Estimates, from a fitted model

For each compound: ML-estimated elastic constant C13 [GPa]; ML-estimated enthalpy of formation [eV atom⁻¹]; ML-estimated bulk modulus [GPa]
Ge2CO4 | 22.5 -1.52 31.1
Y3Ga3B13Mo15W | 133 -0.46 235
lithium sodium selenide (LiNaSe) | 20.6 -1.35 31.5
GaSe3F21 | 5.5 -1.80 10.4
InAsSe4 | 19.2 -0.28 21.1
Sr15B4N14 | 40.3 -1.00 66
aluminum fluoride (AlF2) | 21.9 -3.18 33.3
Zn0.4Pd0.6 | 131 -0.52 157
Mn2.31Gd1.69 intermetallic | 29.7 -0.13 59
CeSn2Ru2 intermetallic | 79 -0.52 109
Mg0.97Co0.03O2H2 | 9.5 -1.88 41.8
gadolinium zinc rhodium oxide (Gd3Zn2RhO8) | 115 -2.71 163
Mn2.22Sn1.78 intermetallic | 27.6 -0.08 68
CsCuHgBr4 | 12.2 -1.01 14.2
Gd3N1.032O0.258 | 48.9 -1.26 82
Mo5Co3 | 150 -0.02 269
F2 | 2.73 -0.22 4.01
Sr(HO)2 | 10.4 -2.01 31.8
ruthenium rhenium sulfide (RuReS4) | 74 -0.60 143
potassium bromide (KBr3) | 6.7 -1.05 9.4
barium iridium oxide (Ba5Ir2O9) | 70 -2.29 117
Li2CaSiClF7 | 32.3 -3.43 51